Surrogate-model predictions

4H-CSi, Ga<sub>Si</sub>-Cr<sub>i</sub> associate
functional: ML-HSE06
binding energy of the complex (energy released on pairing) for Ga<sub>Si</sub>[-] + Cr<sub>i</sub>[2+] ⇌ (Ga<sub>Si</sub>–Cr<sub>i</sub>)[+]: 1.41 eV

zircon-type HfO<sub>4</sub>Si, Ge<sub>Si</sub>-V<sub>Hf</sub> associate
functional: estimated HSE06
binding energy of the complex (energy released on pairing) for Ge<sub>Si</sub>[0] + V<sub>Hf</sub>[0] ⇌ (Ge<sub>Si</sub>–V<sub>Hf</sub>)[0]: 0.34 eV